Machine-learning estimates, not calculations

α-quartz silicon(IV) oxide (P3221), defect pair of Na in an interstitial position and Cu in an interstitial position / surrogate hybrid DFT (HSE06) (remark: shallow levels aren't counted) / (2+/0) thermodynamic transition level above the valence band edge: 4.46 eV
monoclinic HfO2 (P21/c), N on O's site next to a vacancy of O / surrogate hybrid DFT (HSE06) (remark: shallow levels aren't counted) / (0/-) thermodynamic transition level above the valence band edge: 4.38 eV
ordered Hf0.5Zr0.5O2 (Pc), defect pair of N in an interstitial position and Cu in an interstitial position, long-range-ordered alloy / ML-estimated hybrid DFT (HSE06) (remark: shallow levels aren't counted) / (+/0) thermodynamic transition level above the valence band edge: 2.52 eV
theta-aluminum(III) oxide, defect pair of a substitutional Nb impurity at the Al site and a substitutional F impurity at the O site / estimated hybrid DFT (HSE06) (remark: shallow levels aren't counted) / (-/2-) thermodynamic transition level above the valence band edge: 6.47 eV